Within ML-r2SCAN+rVV10 with HSE06 band edges, BaBr2(001) on top of InGaO3(0001) is found to have a valence band discontinuity ΔEv (positive if higher in the film) of 1.09 eV.

A dilute As solute in Rh (Fm-3m) was studied in ML-r2SCAN meta-GGA, where its solution energy relative to the elemental solute equals -0.21 eV.

Ba vacancy (V_Ba) diffusion in Ba3Au2Zn4 (C2/m, #12) (path: the easiest) was studied in ML-r2SCAN on a learned potential's paths, where its migration barrier equals 0.72 eV.

Li2ZnGeC6 (P-6m2) was studied in ML-r2SCAN meta-GGA, where its bulk modulus equals 99 GPa.

Within ML-r2SCAN+rVV10, Bi2SnTeSe (R-3m, #166) is found to have a bulk modulus of 39.3 GPa.

A neutral V_B center in Mn2BN (P63/mmc, #194) (at the B-rich extreme) was studied in ML-r2SCAN meta-GGA, where its E_form equals 1.10 eV.

a-As–Sb–S (17 at.% As, 11 at.% Sb and 72 at.% S) was studied in an ML model of a learned potential, where its mass density equals 3.01 g cm⁻³.

Within ML-r2SCAN meta-GGA, Li3LaGa2S6 (C2/m, #12) is found to have an average electron effective mass of 0.54 m_e.

CdTe(110) covered by Ta2B(101) was studied in ML-r2SCAN+rVV10 with HSE06 band edges (remark: this method failed a lab check), where its Schottky barrier Φn equals 0.09 eV.

A Pd_i center in Ag3PS4 (Pmn21, #31) (Δμ at the growth limit of lowest defect ΔHf) was studied in ML-r2SCAN with HSE06 band edges (remark: further charges may be stable), where its formation energy (EF = Eg/2) equals 1.38 eV.

The (111) surface plane of AlFe2Ni (P4/mmm, #123) was studied in ML-RPBE, where its RPBE ΔE_ads(*N) equals -0.43 eV.

Within ML-r2SCAN+rVV10 with HSE06 band edges, ErNiSb(100) covered by Ni3Sn4(001) (remark: this method failed a lab check; 4f levels left out) is found to have a Schottky barrier Φn of 0.21 eV.

Within ML-HSE06 hybrid DFT, KMnGeH6F5 (R-3, #148) is found to have a predicted bandgap of 5.49 eV.

Ba3P4(110) grown on AlF3(01-12) was studied in ML-r2SCAN+rVV10 (remark: this method failed a lab check), where its work of separation per unit area equals 0.70 J/m².

Within ML-r2SCAN meta-GGA, PGaO3 (R-3, #148) is found to have an average electron effective mass of 1.17 m_e.

Within ML-r2SCAN+U, Mn3CrGeO7 (I4mm, #107) is found to have a hole effective mass of 3.5 m_e.